crystal	symmetry	case	functional	remark	result
Se dissolved in Cu at 650 K	-	-	ML-r2SCAN	-	ΔG_seg at grain boundaries -0.81 eV
Li₂VN₂	P4₂/nmc, tetragonal	-	ML-r2SCAN, from the Fermi surface	-	mean plasma frequency 1.97 eV
Be₃AlN₃	Amm2, orthorhombic	-	ML-r2SCAN	-	CBM effective mass 0.49 m0
rock salt-structured VN(001)/Mo(110) interface	-	-	ML-r2SCAN+rVV10	this method failed a lab check	work of separation W_sep 3.07 J/m2
Ca3PdSb2	Pnma	-	ML-HSE06	-	estimated energy band gap 0.40 eV
Ca-terminated orthorhombic perovskite-structured CaTiO₃(010)/Cu(001) interface	-	-	ML-r2SCAN+rVV10	this method failed a lab check	work of separation W_sep 0.98 J/m2
rock salt-structured NbN(001)/Tl(0001) interface	-	-	ML-r2SCAN+rVV10	this method failed a lab check	work of separation W_sep 1.01 J/m2
β-Ga2O3/β-Al1.25Ga0.75O3 on β-Al1.25In0.25Ga0.5O3(001)	-	-	an ML model of a dielectric-dependent hybrid + SOC	this method failed a lab check	conduction band step from β-Ga₂O₃ to β-Al₁.₂₅Ga₀.₇₅O₃ 1.16 eV
MgCdS2	R3	-	ML-r2SCAN+rVV10	-	compression modulus 59 GPa
Hf₅VMo₄	Cmcm, orthorhombic	-	ML-r2SCAN	-	compression modulus 148 GPa
PuHg₈	I4/mmm, tetragonal	(001) face	ML-r2SCAN	-	surface energy σ 0.38 J/m2
NaCd2AlS4	I-42m	(103) surface	ML-r2SCAN	-	surface energy σ 0.56 J/m2
La2P3N7	P-421m	-	ML-r2SCAN	-	estimated energy band gap 3.30 eV
Ba₈Ga₂Sn	Immm, orthorhombic	-	ML-r2SCAN	-	estimated energy band gap 0.00 eV
GaN/a-Si₀.₉Er₀.₁O₁.₉₅ interface	-	-	ML-r2SCAN with hybrid band edges	a learned potential made the glass; this method failed a lab check; 4f levels left out	conduction-edge offset (Si₀.₉Er₀.₁O₁.₉₅ minus GaN) 3.79 eV
a-Ga₈Ge₂₈Si₁₅Se₄₉ (at.%)	-	-	an ML model of a learned potential	-	mass density 4.18 g/cm3
ZrMn₄Zn₄Ga₄	I4/mmm, tetragonal	gallium vacancy migration, path: the easiest	ML-r2SCAN on a learned potential's paths	-	migration energy barrier 0.67 eV
ordered AlAs₀.₂₅P₀.₇₅	P4̄3m, cubic	-	ML-r2SCAN	-	electronic dielectric constant 7.60
HfSc4Ni2Ag6	Pmm2	-	ML-PBEsol + SOC	-	intrinsic resistivity at 300 K 34.9 μΩ·cm
La₂Al₂B₉	I4/mmm, tetragonal	-	ML-r2SCAN	-	shear modulus 102 GPa
La₁₀Sb₃Te₃	P6̄2m, hexagonal	-	ML-r2SCAN+rVV10	-	plasma frequency ωp 2.47 eV
gallium telluride (GaTe)	P6₃/mmc, hexagonal	fluorine incorporated on the tellurium sublattice	ML-HSE06	further charges may be stable	transition level ε(1+/0) measured from the VBM 0.22 eV
ordered K₀.₇₅Na₀.₂₅Hf₂N₃	R3, rhombohedral	-	ML-HSE06	-	estimated energy band gap 2.60 eV
Hf2Sc9N10	P1	(01-1) surface	ML-r2SCAN	-	work function Φ 1.90 eV